A fitted model's guesses for materials that may not exist.

With ML-r²SCAN+rVV10, we obtain for triclinic Na6MgTi3Ge2O8(PO4)4 [P1] a formation energy of -2.6 eV per atom.
Calculations on the monoclinic In4Te2S15(401) surface [C2/m] with ML-r²SCAN+rVV10 yield an ionization potential of 5.8 eV.
With ML-HSEsol, we obtain for CsRb2LuTe3 [C2/m] a predicted band gap of 2.9 eV.
With ML-HSE, we obtain for the (0001) surface of CdGe5Te6 [P3m1] (from the bulk band edges) an ionization potential of 4.7 eV.
With ML-r²SCAN+rVV10, we obtain for glassy (TiO2)0.57(HfO2)0.355(Nb2O5)0.075 (remark: a learned potential made the glass) a density of 5.9 g/cm³.
Calculations on rhombohedral Cu2Mo2Te5 [R-3] with ML-r²SCAN yield a resistivity at 300 K of 158 μΩ cm.
With ML-HSE06 on a learned potential's paths, we obtain for Gd migration by the vacancy mechanism in Gd3In5O12 [Ia-3d] (charge: 3, path: the easiest) a migration barrier of 2.8 eV.
With ML-r²SCAN+rVV10, we obtain for amorphous Ge42Ga10Se48 (remark: a learned potential made the glass) a Young's modulus of 36 GPa.
Calculations on the tetragonal HfFeSb2(100) surface [P4/nmm] with ML-GGA-PBEsol yield a work function of 4.4 eV.
With ML-r²SCAN, we obtain for monoclinic Mg3Ag2Ir2O9 [Cm] a bulk modulus of 124 GPa.
Calculations on the junction between InP0.3125As0.6875 and GaSb0.125As0.875 on InAs0.0625P0.9375(001) with ML-HSE06 + SOC (remark: this method failed a lab check) yield a hole barrier from the first layer into the second of -0.3 eV.
With ML-r²SCAN, we obtain for monoclinic CsLi2HoWSe4S2 [Pc] a formation energy of -1.3 eV per atom.
With ML-r²SCAN+U, we obtain for tetragonal FeBiTeO6 [P4_2nm] (temp. 300 K) an isotopically pure lattice thermal conductivity of 5 W/(m K).
With ML-r²SCAN, we obtain for the trigonal CdAlNpO6(10-12) surface [P-31c] an ionization potential of 7.0 eV.
With ML-r²SCAN, we obtain for crystalline AgNi deposited on HfSiO4, with 4.5 O/nm² at the interface (remark: a learned potential made the glass) a unrelaxed work of separation of 1.5 J/m².
With ML-r²SCAN+rVV10, we obtain for glassy (SiO2)0.802(Na2O)0.138(Al2O3)0.06 (remark: a learned potential made the glass) a formation energy of -2.9 eV/atom.
Calculations on Rb2CaPt [P-3m1] with ML-r²SCAN yield a formation energy of -0.3 eV per atom.
Calculations on glassy Ge14Si19As45Sb10P12 (at.%) with ML-HSE (remark: a learned potential made the glass) yield a predicted gap without tail states of 1.7 eV.
With ML-r²SCAN, we obtain for monoclinic KBa2ReN4 [P2_1] a hole mass of 8 m_e.
With ML-r²SCAN, we obtain for the tetragonal Mo3Fe10Ca20Si6(321) surface [I4/mmm] a surface energy of 0.8 J/m².
With ML-r²SCAN+rVV10, we obtain for glassy (TiO2)0.802(La2O3)0.114(Bi2O3)0.048(Al2O3)0.036 (remark: a learned potential made the glass) a density of 5.0 g/cm³.
With ML-r²SCAN, we obtain for melt-quenched amorphous Co86Zr7W7 (at.%) (remark: a learned potential made the glass; the modulus is about 15% above a fully relaxed glass's) a Young's modulus of 158 GPa.
With ML-r²SCAN, we obtain for the hexagonal Ac2CuGa3(21-30) surface [P6/mmm] a surface energy of 1.0 J/m².
With ML-GGA-PBEsol, we obtain for monoclinic Ag6ZnAl [C2/m] a predicted band gap of 0.0 eV.